Estimates from a network trained on simulations (not first-principles results)

We ran ML-r²SCAN on Ce₂Ga₉Pt₁₉Y₃ [I-4m2, No. 119] and found that its unscreened Drude ħω_p is 2.35 eV. We ran ML-r²SCAN on Ge₂KS₄Ta [Ama2, No. 40] and found that its splitting of the top two valence bands is 0.367 eV. When IrO₂₄P₆V₅ [P1, No. 1] is calculated with ML-r2SCAN+U shifted to the HSE06 gap, the direct-transition absorption coefficient α(589 nm) is 2.9 per μm. We ran ML-r²SCAN on AuHf₃Ru₂ [P4/mmm, No. 123] and found that its average sound speed v_avg is 2.53 km s⁻¹.